crystal & theory & unrelaxed work of separation W$_{sep}$ [J m-2] \\
\hline
WS$_{2}$ monolayer supported on Fe(110) & ML-r²SCAN+rVV10 & 1.38 \\
ZrS$_{2}$ monolayer supported on Co(0001) & ML-r²SCAN+rVV10 & 1.44 \\
monolayer WSi2N4 on TiN(100) & ML-r²SCAN+rVV10 & 0.46 \\
BiOI monolayer supported on RuAl(110) & ML-r²SCAN+rVV10 & 0.70 \\
PtS$_{2}$ monolayer supported on Mg(0001) & ML-r²SCAN+rVV10 & 2.00 \\
WSi$_{2}$N$_{4}$ monolayer supported on Co(0001) & ML-r²SCAN+rVV10 & 0.47 \\
BiOI monolayer supported on Ag(100) & ML-r²SCAN+rVV10 & 0.50 \\
PtSe$_{2}$ monolayer supported on Ag(111) & ML-r²SCAN+rVV10 & 0.90 \\
PdS$_{2}$ monolayer supported on VN(100) & ML-r²SCAN+rVV10 & 0.81 \\
WSi$_{2}$N$_{4}$ monolayer supported on VN(100) & ML-r²SCAN+rVV10 & 0.43 \\
SnSe monolayer supported on Ir(111) & ML-r²SCAN+rVV10 & 1.81 \\
monolayer BiOCl on ZrN(100) & ML-r²SCAN+rVV10 & 0.99 \\
monolayer SnO on Sb(0001) & ML-r²SCAN+rVV10 & 0.24 \\
ZrNCl monolayer supported on Rh(111) & ML-r²SCAN+rVV10 & 0.45 \\
PdS$_{2}$ monolayer supported on Au(110) & ML-r²SCAN+rVV10 & 0.85 \\
WSSe monolayer (Se side down) supported on Ag(100) & ML-r²SCAN+rVV10 & 0.66 \\
monolayer GaSe on PtTe & ML-r²SCAN+rVV10 & 0.28 \\
TiS$_{3}$ monolayer supported on Al(111) & ML-r²SCAN+rVV10 & 1.41 \\
SnSe monolayer supported on graphite & ML-r²SCAN+rVV10 & 0.35 \\
ZrS$_{2}$ monolayer supported on Nb(100) & ML-r²SCAN+rVV10 & 3.37 \\
PbI$_{2}$ monolayer supported on Pt$_{3}$Sn(111) & ML-r²SCAN+rVV10 & 0.34 \\
ZrSe$_{3}$ monolayer supported on Au(100) & ML-r²SCAN+rVV10 & 1.02 \\
monolayer BiOBr on Bi(01-12) & ML-r²SCAN+rVV10 & 0.25 \\
monolayer SnS on Mo(100) & ML-r²SCAN+rVV10 & 4.57 \\